Predictions of a model fitted to DFT

Within ML-r2SCAN meta-GGA, PrPt₂Si₂C [I4/mmm] is found to have a C66 of 82.5 GPa.

Within ML-r2SCAN meta-GGA, La₂Ge₃RuGa₄ [P-4m2] is found to have a C66 of 39.3 GPa.

Within ML-r2SCAN meta-GGA, La₂Pd₃SiZn₄ [P-4m2] is found to have a C66 of 7.6 GPa.

TaPt₉Ga₂ [P4/mmm] was studied in ML-r2SCAN meta-GGA, where its C66 equals 109.7 GPa.

AgFe6O15 [P1] was studied in ML-r2SCAN+U, where its C66 equals 55.1 GPa.

Within ML-r2SCAN meta-GGA, Sc₂La₂TaO₂Zn [P-4m2] is found to have a C66 of 51.9 GPa.

Within ML-r2SCAN meta-GGA, SrMgCuAl2 [I-4m2] is found to have a C66 of 28.4 GPa.

Within ML-r2SCAN+U, BeMnGe₂O₆ [Cc] is found to have a C66 of 56.6 GPa.

Cu₃Ge₄ [C2/m] was studied in ML-r2SCAN meta-GGA, where its C66 equals 40.1 GPa.

Within ML-r2SCAN meta-GGA, Y₂PdIr₃P₄ [P-4m2] is found to have a C66 of 43.3 GPa.

Within ML-r2SCAN meta-GGA, Ca2ScFe6Ga6 [I4/mmm] is found to have a C66 of 46.2 GPa.

Mg₃Mn₂N₄ [Pmmn] was studied in ML-r2SCAN meta-GGA, where its C66 equals 80.4 GPa.

Within ML-r2SCAN meta-GGA, La₄PtSr₃ [P4/mmm] is found to have a C66 of 13.5 GPa.

Ca₂Pt₂Zn [Immm] was studied in ML-r2SCAN meta-GGA, where its C66 equals 50.3 GPa.

Within ML-r2SCAN meta-GGA, Nb₂VPd [P4/mmm] is found to have a C66 of 54.9 GPa.

La2IrSrNb2O2 [P-4m2] was studied in ML-r2SCAN meta-GGA, where its C66 equals 52.4 GPa.

Within ML-r2SCAN meta-GGA, TiZn₁₀Cu₂Pd₁₈ [P4/mmm] is found to have a C66 of 62.5 GPa.

Within ML-r2SCAN meta-GGA, HfTa7Nb8C16 [P-1] is found to have a C66 of 210.1 GPa.

V₈Pt [I4/mmm] was studied in ML-r2SCAN meta-GGA, where its C66 equals 60.0 GPa.

Sr₂Au₃AgAs₄ [P-4m2] was studied in ML-r2SCAN meta-GGA, where its C66 equals 20.6 GPa.

Within ML-r2SCAN meta-GGA, La₃Sr₂Sn₂Ge₄ [Immm] is found to have a C66 of 40.2 GPa.

AlNi₃Zn₂ [P4/mmm] was studied in ML-r2SCAN meta-GGA, where its C66 equals 106.5 GPa.

Within ML-r2SCAN meta-GGA, Zr5TaNi6 [Amm2] is found to have a C66 of 60.7 GPa.

Ca₄Cu₃Mo₃Pd₂₀Au₂ [P4/mmm] was studied in ML-r2SCAN meta-GGA, where its C66 equals 59.6 GPa.

Within ML-r2SCAN meta-GGA, YAl₂Rh₃ [P4/mmm] is found to have a C66 of 80.3 GPa.

Within ML-r2SCAN meta-GGA, Ca2In3Ge2 [C2/m] is found to have a C66 of 25.1 GPa.

Within ML-r2SCAN meta-GGA, Ca₂CuAu₃Pd₄ [P-4m2] is found to have a C66 of 33.6 GPa.

Within ML-r2SCAN meta-GGA, BaPtAgSn₂ [I4mm] is found to have a C66 of 20.7 GPa.

Within ML-r2SCAN meta-GGA, Ga₂O [P2₁/c] is found to have a C66 of 32.3 GPa.

Rb₄(AsO₄)(OH) [Pnma] was studied in ML-r2SCAN meta-GGA, where its C66 equals 15.2 GPa.

ZrPd₉Sn₂ [P4/mmm] was studied in ML-r2SCAN meta-GGA, where its C66 equals 85.3 GPa.

Within ML-r2SCAN meta-GGA, SrZrGe₂O₇ [C2] is found to have a C66 of 43.9 GPa.